According to ML-DFT (r2SCAN), SiRhPdGe2 [P4/mmm] has a longitudinal wave speed cL of 5.03 km s⁻¹. According to ML-DFT (r2SCAN), trigonal Cu1 Pt2 Si2 Sr1 [P-3m1, No. 164] has a longitudinal wave speed cL of 4.26 km s⁻¹. According to ML-DFT (r2SCAN), tetragonal Au3 Ga4 In1 La2 [P-4m2, No. 115] has a longitudinal wave speed cL of 3.83 km s⁻¹. According to ML-DFT (r2SCAN), W2Re3 [I4/mmm] has a longitudinal wave speed cL of 5.34 km s⁻¹. At the ML-r2SCAN+rVV10 level, rhombohedral Al1 Cu1 Y2 [R3m, No. 160] shows a longitudinal wave speed cL of 4.73 km s⁻¹. At the ML-DFT (r2SCAN) level, Li5Fe2Co2Pd2Pt2 [I4/mmm] shows a longitudinal wave speed cL of 4.48 km s⁻¹. At the ML-DFT (r2SCAN) level, orthorhombic Al1 O4 Rb1 Ti1 [Pna2_1, No. 33] shows a longitudinal wave speed cL of 4.71 km s⁻¹. According to ML-DFT (r2SCAN), tetragonal In1 Pt2 Zn2 [P4/mbm, No. 127] has a longitudinal wave speed cL of 3.97 km s⁻¹. According to ML-DFT (r2SCAN), Sr5Ho5AgSnIr4 [P2/m] has a longitudinal wave speed cL of 3.08 km s⁻¹. According to ML-DFT (r2SCAN), hexagonal C2 Cd2 Pd1 Ta3 [P6_3/m, No. 176] has a longitudinal wave speed cL of 4.83 km s⁻¹. At the ML-DFT (r2SCAN) level, orthorhombic Mn5 Sr3 [Cmcm, No. 63] shows a longitudinal wave speed cL of 3.54 km s⁻¹. At the ML-r2SCAN+rVV10 level, monoclinic P1 Se5 Y6 [C2/m, No. 12] shows a longitudinal wave speed cL of 5.03 km s⁻¹. According to ML-DFT (r2SCAN), CaRuPtZn [F-43m] has a longitudinal wave speed cL of 4.19 km s⁻¹. According to ML-DFT (r2SCAN), rhombohedral Mg3 Ni2 Sn2 [R-3m, No. 166] has a longitudinal wave speed cL of 4.55 km s⁻¹. At the ML-DFT (r2SCAN) level, orthorhombic Al1 Bi1 Pd1 [Pnma, No. 62] shows a longitudinal wave speed cL of 3.44 km s⁻¹. At the ML-r2SCAN+rVV10 level, trigonal Ag2 Hf1 S2 [P-3, No. 147] shows a longitudinal wave speed cL of 3.62 km s⁻¹. At the ML-DFT (r2SCAN) level, triclinic As4 Gd2 Mn3 S12 [P-1, No. 2] shows a longitudinal wave speed cL of 4.07 km s⁻¹. According to ML-DFT (r2SCAN), rhombohedral Mg4 Pt1 Rh2 [R-3m, No. 166] has a longitudinal wave speed cL of 4.78 km s⁻¹. According to ML-DFT (r2SCAN), tetragonal Ba4 In5 Y1 [P4/mmm, No. 123] has a longitudinal wave speed cL of 3.04 km s⁻¹. According to ML-DFT (r2SCAN), Ac8Ge5Bi [I-4] has a longitudinal wave speed cL of 3.16 km s⁻¹. According to ML-DFT (r2SCAN), hexagonal Ga1 La2 Ni3 Y2 [P6_3/mcm, No. 193] has a longitudinal wave speed cL of 3.77 km s⁻¹. According to ML-DFT (r2SCAN), orthorhombic Nd1 Ni1 Ti2 [Cmcm, No. 63] has a longitudinal wave speed cL of 4.53 km s⁻¹. At the ML-DFT (r2SCAN) level, orthorhombic Al1 In1 Sc1 Y1 [Pmmm, No. 47] shows a longitudinal wave speed cL of 4.99 km s⁻¹. At the ML-DFT (r2SCAN) level, tetragonal Cu1 La1 Ni1 Sc1 [I-4, No. 82] shows a longitudinal wave speed cL of 3.82 km s⁻¹.